Learned estimates of DFT results for materials that may not exist.

[ML-r2SCAN+rVV10] Gd₃NiO(100) [Pm3̄m, no. 221]: WF = 2.9 eV
[ML-r2SCAN meta-GGA] zirconium [I4̄3m, no. 217], isolated Si solute atom: heat of solution with respect to the pure elemental solute = -1.1 eV
[ML-r2SCAN meta-GGA] Zr₂Ge₃ [Pmmn, no. 59]: intrinsic resistivity at 300 K = 31 μΩ·cm
[ML-r2SCAN meta-GGA] PdCr₂ [Fd3̄m, no. 227]: estimated E_gap = 0.0 eV
[ML-HSE06+D3] Y₃MgPt₂Bi₄ [R3m, no. 160]: estimated E_gap = 0.0 eV
[ML-HSE06 hybrid DFT] Mg2CdSb2 [P3m1]: estimated E_gap = 0.4 eV
[ML-r2SCAN, averaged at 300 K, over all directions] CuCd2InS4 [I-42m]: average effective mass of holes = 1.2 m_0
[ML-r2SCAN+rVV10] Li₂Ag₄Te₃ [P3̄m1, no. 164], neutral Te vacancy (V_Te), Te-rich: energy of formation = 1.7 eV